| Crystal | Symmetry | Functional | Result |
|---|---|---|---|
| Dy3Ru2Sb3 | Cmcm | ML-r2SCAN meta-GGA | intensity reflection coefficient at 633 nm 43.6 % |
| MoCrSe2 | P6_3/mmc | ML-r2SCAN meta-GGA | ratio of bulk to shear moduli (K/G) 1.80 |
| Ta8ReNiNO3 | P-1 | ML-r2SCAN meta-GGA | intensity reflection coefficient at 550 nm 51.9 % |
| Cs2Ba3Bi4 | Pnma | ML-r2SCAN+rVV10 | volume 44.7 Å^3/atom |
| HfVZn4 | F-43m | ML-r2SCAN meta-GGA | imaginary part of the interband dielectric function at 1 eV 29.7 |
| Cu2Hg3Ga2Te2Mg6 | C2/c | ML-HSEsol | total magnetic moment per atom 0.000 μ_B/atom |
| PrCoAl | Pnma | ML-r2SCAN meta-GGA | elastic stiffness constant C33 107 GPa |
| Mg2TiO2(BO3) | Pbam | ML-r2SCAN+U | Poisson's ratio (μ) 0.274 |